# Surrogate-model predictions for possibly hypothetical materials (not simulated directly)

| crystal | symmetry | functional | Δn(589 nm) |
|---|---|---|---|
| K2GeBr4 | C2/m, no. 12 | ML-r2SCAN+rVV10 shifted to the HSE06 gap | 0.12 |
| Rb3K2TlF6 | C2/m | ML-r2SCAN shifted to the HSE06 gap | 0.006 |
| aluminum iridium bromide (AlIrBr6) | C2, no. 5 | ML-r2SCAN+rVV10 shifted to the HSE06 gap | 0.11 |
| Cs6Be3MoSe2O12 | Pm | ML-r2SCAN shifted to the HSE06 gap | 0.06 |
| Na3Ba4KSb3As | P6_3/mmc, no. 194 | ML-r2SCAN+rVV10 shifted to the HSE06 gap | 0.20 |
| sodium lithium strontium bromide (NaLiSr2Br6) | R3, no. 146 | ML-r2SCAN+rVV10 shifted to the HSE06 gap | 0.009 |
| Tl2PbSiS4 | P21/c | ML-r2SCAN shifted to the HSE06 gap + spin-orbit coupling | 0.14 |
| tin(II) chloride phosphate | Cmcm, no. 63 | ML-r2SCAN+rVV10 shifted to the HSE06 gap | 0.09 |
| strontium calcium indium arsenide (Sr2CaIn2As4) | C2/m, no. 12 | ML-r2SCAN+rVV10 shifted to the HSE06 gap | 0.4 |
| Sr2MgAs2 | Cmc21 | ML-r2SCAN+rVV10 shifted to the HSE06 gap | 0.09 |
| C7H10FAs3O3S | P-1 | ML-r2SCAN+rVV10 shifted to the HSE06 gap | 0.3 |
| Sr2TeSe5 | Cmm2 | ML-r2SCAN shifted to the HSE06 gap | 1.3 |